Formula, Method, Remark, Predicted Tauc gap energy ET [eV]
amorphous Zn76Ti24 oxynitride with 19% N, ML-r2SCAN with HSE06's shift, a learned potential made the glass; this method failed a lab check, 3.01
amorphous Si81Ta14Ge5 oxide, ML-r2SCAN with HSE06's shift, a learned potential made the glass; this method failed a lab check, 5.75
non-crystalline 94.7TeO2-5.3La2O3 (mol%), ML-r2SCAN with HSE06's shift, a learned potential made the glass; this method failed a lab check, 3.62
amorphous As33In23Si44, ML-r2SCAN with HSE06's shift, a learned potential made the glass; this method failed a lab check, 1.02
a-Ge0.35Sb0.07Te0.27Se0.31, ML-r2SCAN with HSE06's shift, a learned potential made the glass; this method failed a lab check, 0.76
amorphous Ga71Nb29 oxide, ML-r2SCAN with HSE06's shift, a learned potential made the glass; this method failed a lab check, 4.36
a-Si0.44W0.34Ta0.22O2.45, ML-r2SCAN with HSE06's shift, a learned potential made the glass; this method failed a lab check, 4.36
"a-LaTaOxNy (La:Ta = 59:41, O:N = 48:52)", ML-r2SCAN with HSE06's shift, a learned potential made the glass; this method failed a lab check, 3.21